# ML estimates for possibly hypothetical materials (not simulated directly)

Ti2CrIr2AgAl2 in P-4m2; ML-r²SCAN; predicted E_gap: 0.00 eV
melt-quenched amorphous Y0.4La0.27Si0.24Hf0.09Ox; ML-r2SCAN+rVV10 (remark: a learned potential made the glass); mass density (ρ): 5.38 g cm⁻³
Na4Ag2AsP in Amm2, no. 38; ML-r²SCAN; predicted E_gap: 1.04 eV
rhombohedral InSe (0001) with a trigonal Ti2O (0001) overlayer; ML-r2SCAN+rVV10 (remark: this method failed a lab check); work of separation per unit area: 2.37 J m-2
Ru2Si on a ZnSe (001) substrate; ML-r2SCAN with HSE06 band edges (remark: this method failed a lab check); ΦBn: 1.34 eV
TiZrN2 in Fd-3m, no. 227, neutral V_N, N-rich growth conditions; ML-r²SCAN; formation enthalpy: 3.25 eV
Hf11H11NO2 in P21, no. 4; ML-HSE06; predicted E_gap: 0.00 eV
Ba3Zn2O7 in I4/mmm; ML-HSE06; predicted E_gap: 0.00 eV
orthorhombic Hf3AlN (021) on a monoclinic As2S3 (010) substrate; ML-r2SCAN+rVV10 with HSE06 band edges (remark: this method failed a lab check); ΦBn: 1.58 eV
Hf6H19C9NO4 in P-1; ML-r2SCAN+rVV10 and HSE06; high-frequency dielectric constant: 3.76
Mg4In3Ga9Bi3Sb in P-1, no. 2; ML-r2SCAN+rVV10; plasma energy: 4.43 eV
NaTaO3/CaTiO3 on SrTiO3(001); an ML model of a dielectric-dependent hybrid + spin-orbit coupling (remark: this method failed a lab check); hole barrier from NaTaO3 into CaTiO3: -0.38 eV
C4H7CaIN2OS2 in P21/c, no. 14; ML-HSE06; predicted E_gap: 4.84 eV
RuBe2Si in P4/mmm; ML-r²SCAN; elastic shear modulus: 125 GPa
melt-quenched amorphous Te0.57Ta0.3Bi0.13Ox; ML-r2SCAN+rVV10 (remark: a learned potential made the glass); ΔEf: -1.78 eV per atom
ZnIn(AsO4)(SO4) in I-4m2, no. 119; ML-r²SCAN; bulk elastic modulus: 126 GPa
In4C in P-3m1, no. 164; ML-r²SCAN; ΔEf: 0.11 eV per atom
CsNaGa2Te4 in C2/c, no. 15; ML-r2SCAN+rVV10; directionally averaged lattice thermal conductivity κl at 300 K for a monoisotopic composition (Peierls–Boltzmann equation, r2SCAN): 0.37 W m-1 K-1
Al0.125Ga0.875As0.5625P0.4375/In0.625Ga0.375As0.5P0.5, strained to GaAs (001); ML-HSE06 + spin-orbit coupling (remark: this method failed a lab check); hole barrier from Al0.125Ga0.875As0.5625P0.4375 into In0.625Ga0.375As0.5P0.5: -0.14 eV
Na5(BF4)F4 in P21/m; ML-r²SCAN; average electron effective mass: 0.64 m_0
trigonal Hf2N2S (0001) with a cubic Ar (110) overlayer; ML-r2SCAN+rVV10 (remark: this method failed a lab check); work of separation per unit area: 0.16 J m-2
orthorhombic Dy2TiO5; ML-HSE06 (remark: 4f levels left out); predicted E_gap: 5.20 eV
Cu2SiO4 in Imma, no. 74, (011)-oriented surface; ML-r²SCAN; surface energy: 1.07 J m-2
Na8Ba8Nb7AsSe32 in Pm; ML-HSEsol; predicted E_gap: 1.66 eV
Ca3FeSiO6 in R-3c, no. 167; ML-GW (G0W0@r2SCAN); predicted E_gap: 3.32 eV
Sr0.5Ba0.5TiO3/PbHfO3, strained to NaTa0.25Nb0.75O3 (001); an ML model of a dielectric-dependent hybrid + spin-orbit coupling (remark: this method failed a lab check); electron barrier from Ba0.5Sr0.5TiO3 into PbHfO3: 0.28 eV
KTh2Sb3 in P-3m1; ML-r2SCAN+rVV10; ΔEf: -0.96 eV per atom
Y5C2Te3 in P63/mmc, no. 194; ML-r2SCAN+rVV10; plasma energy: 2.28 eV
Ca3HfTi4Mn3O19 in Ima2, no. 46; ML-r2SCAN+U+rVV10; elastic shear modulus: 90 GPa
La(001) on Ta-ended Ta2B(001) (CuAl2 structure); ML-r2SCAN+rVV10 (remark: this method failed a lab check); interface separation energy: 2.67 J m-2
Ca3MnP3 in Cmm2, no. 35; ML-r²SCAN; plasma energy: 1.39 eV
Si3MnC2As2 in P3m1, no. 156; ML-r²SCAN; bulk elastic modulus: 111 GPa